MoPd3 (space group #187) | ML-r2SCAN+rVV10 | bulk elastic modulus: 226 GPa
YMg6ScAl2Ga2 (space group #62) | ML-r²SCAN | bulk elastic modulus: 58 GPa
Sc2Ru (space group #139) | ML-r²SCAN | bulk elastic modulus: 86 GPa
Lu2InSi2 (space group #127) | ML-PBEsol | bulk elastic modulus: 88 GPa
CsNaCdCl4 (space group P21/m) | ML-r2SCAN+rVV10 | bulk elastic modulus: 16.8 GPa
Be2Te3 (space group R-3m) | ML-PBEsol | bulk elastic modulus: 34.3 GPa
Sr3Mn6Al2Ag3Au3 (space group #62) | ML-r²SCAN | bulk elastic modulus: 65 GPa
BiV2S4 (space group #164) | ML-r²SCAN | bulk elastic modulus: 38.6 GPa